Estimated by a model fitted to DFT

MnBi(10-10)/InGaSb2(001) [zincblende (100)] interface / ML-r²SCAN+rVV10 (remark: this method failed a lab check: work of separation) / interface separation energy: 0.83 J m-2
MgPdF6(01-12)/Ba2PbO4(110) interface / ML-r²SCAN+rVV10 / interface separation energy: 1 J m-2
Fm-3m Pb(100) on P-3m1 Ta2C(0001) / ML-r²SCAN+rVV10 / interface separation energy: 2.52 J m-2
KZnF3(110)/NdRhO3(001) interface / ML-r²SCAN+rVV10 / interface separation energy: 1.86 J m-2
TlSbTe2(0001)/MgB4(100) interface / ML-r²SCAN+rVV10 / interface separation energy: 0.45 J m-2
TiAl(101)/LaCu2(10-11) interface / ML-r²SCAN+rVV10 / interface separation energy: 2.49 J m-2
P63/mmc Ti(0001) on Fd-3m LuRh2(111) / ML-r²SCAN+rVV10 / interface separation energy: 5.79 J m-2
CuTe(001)/AlP(111)A interface / ML-r²SCAN+rVV10 (remark: this method failed a lab check: work of separation) / interface separation energy: 0.36 J m-2
Cr3C2(100)/ErAs(100) interface / ML-r²SCAN+rVV10 / interface separation energy: 2.57 J m-2
LuRh2(100)/TbAs(100) interface / ML-r²SCAN+rVV10 / interface separation energy: 2.37 J m-2
Ni3Sn4(100)/LiBr(110) interface / ML-r²SCAN+rVV10 (remark: this method failed a lab check: work of separation) / interface separation energy: 0.98 J m-2
NbSi2(0001) with a Ce(001) overlayer / ML-r²SCAN+rVV10 (remark: this method has passed no lab check, and failed one on pairs that react) / work of interfacial separation per unit area: 2.96 J m-2